Estimates from a network trained on simulations:

ML-DFT-r2SCAN predicts that amorphous Si73Al27 oxynitride with 45% N (remark: a learned potential made the glass) has an ε_s of 7.10.
ML-DFT-r2SCAN predicts that amorphous Al49N30Ni21 oxide (remark: a learned potential made the glass) has an ε_s of 8.9.
ML-DFT-r2SCAN predicts that amorphous Hf33Ta25W21Zr21 oxide (remark: a learned potential made the glass) has an ε_s of 16.6.
ML-DFT-r2SCAN predicts that melt-quenched amorphous La0.57Ga0.2Hf0.15Ti0.08O1.61 (remark: a learned potential made the glass) has an ε_s of 22.0.
ML-DFT-r2SCAN gives amorphous Si61Pb39 oxide (remark: a learned potential made the glass) an ε_s of 9.6.
ML-DFT-r2SCAN gives melt-quenched amorphous Ti0.69Ta0.25Ba0.06O2.06 (remark: a learned potential made the glass) an ε_s of 26.2.
ML-DFT-r2SCAN predicts that amorphous Te39Se61 (remark: a learned potential made the glass) has an ε_s of 20.7.
ML-DFT-r2SCAN gives amorphous Al54Si37P9 oxide (remark: a learned potential made the glass) an ε_s of 5.68.
ML-DFT-r2SCAN gives melt-quenched amorphous tin yttrium oxynitride (Y/(Sn+Y) = 0.07, N/(N+O) = 0.5) (remark: a learned potential made the glass) an ε_s of 21.6.
ML-DFT-r2SCAN predicts that melt-quenched amorphous Ge0.64Ti0.36O2 (remark: a learned potential made the glass) has an ε_s of 9.5.
ML-DFT-r2SCAN gives amorphous Nb41Cu31B20La8 oxide (remark: a learned potential made the glass) an ε_s of 17.3.
ML-DFT-r2SCAN gives melt-quenched amorphous Se0.7Pb0.23In0.07 (remark: a learned potential made the glass) an ε_s of 22.4.
ML-DFT-r2SCAN predicts that melt-quenched amorphous germanium-nitrogen-hydrogen (40 at.% Ge, 25 at.% N and 35 at.% H, 1.806 g/cc) (remark: a learned potential made the glass) has an ε_s of 10.0.
ML-DFT-r2SCAN predicts that melt-quenched amorphous aluminum oxynitride (N/(N+O) = 0.32) (remark: a learned potential made the glass) has an ε_s of 9.1.
ML-DFT-r2SCAN gives melt-quenched amorphous silicon lanthanum oxynitride (La/(Si+La) = 0.1, N/(N+O) = 0.35) (remark: a learned potential made the glass) an ε_s of 7.46.
ML-DFT-r2SCAN gives melt-quenched amorphous Zn0.82Zr0.18O1.18 (remark: a learned potential made the glass) an ε_s of 15.3.